{"compound": "film of crystalline PtTc on Al₂O₃", "method": "ML-r2SCAN", "remark": "a learned potential made the glass", "unrelaxed W_sep [J m-2]": 1.74}
{"compound": "AgSi3 on amorphous HfO2", "method": "ML-r2SCAN", "remark": "a learned potential made the glass", "unrelaxed W_sep [J m-2]": 1.85}
{"compound": "film of crystalline NbAuC₂ on HfO₂", "method": "ML-r2SCAN", "remark": "a learned potential made the glass", "unrelaxed W_sep [J m-2]": 1.33}
{"compound": "film of crystalline MoScN₂ on HfSiO₄", "method": "ML-r2SCAN", "remark": "a learned potential made the glass", "unrelaxed W_sep [J m-2]": 1.25}
{"compound": "film of crystalline NbRh on HfO₂", "method": "ML-r2SCAN", "remark": "a learned potential made the glass", "unrelaxed W_sep [J m-2]": 3.30}
{"compound": "RuMo on amorphous Al2O3 with 4.5 O/nm² between them", "method": "ML-r2SCAN", "remark": "a learned potential made the glass", "unrelaxed W_sep [J m-2]": 2.15}
{"compound": "film of Pt₃Nb on ZrO₂", "method": "ML-r2SCAN", "remark": "a learned potential made the glass", "unrelaxed W_sep [J m-2]": 2.22}
{"compound": "film of largely disordered NiPb on HfSiO₄", "method": "ML-r2SCAN", "remark": "a learned potential made the glass", "unrelaxed W_sep [J m-2]": 0.23}
{"compound": "film of Cd₃Sc on HfO₂", "method": "ML-r2SCAN", "remark": "a learned potential made the glass", "unrelaxed W_sep [J m-2]": 2.15}
{"compound": "film of crystalline Rh₃Nb on ZrO₂, with 7 interfacial O atoms per nm²", "method": "ML-r2SCAN", "remark": "a learned potential made the glass", "unrelaxed W_sep [J m-2]": 3.55}
{"compound": "film of W₃Ca on SiO₂", "method": "ML-r2SCAN", "remark": "a learned potential made the glass", "unrelaxed W_sep [J m-2]": 2.26}
{"compound": "film of Hf₃Al on ZrO₂", "method": "ML-r2SCAN", "remark": "a learned potential made the glass", "unrelaxed W_sep [J m-2]": 4.01}
{"compound": "film of Al₃Ru on SiO₂", "method": "ML-r2SCAN", "remark": "a learned potential made the glass", "unrelaxed W_sep [J m-2]": 0.79}
{"compound": "film of largely disordered PtTl on ZrO₂", "method": "ML-r2SCAN", "remark": "a learned potential made the glass", "unrelaxed W_sep [J m-2]": 0.54}
{"compound": "film of Sc₃Pd on SiO₂", "method": "ML-r2SCAN", "remark": "a learned potential made the glass", "unrelaxed W_sep [J m-2]": 3.39}
{"compound": "film of Zr₃Rh on Al₂O₃, with 7 interfacial O atoms per nm²", "method": "ML-r2SCAN", "remark": "a learned potential made the glass", "unrelaxed W_sep [J m-2]": 2.89}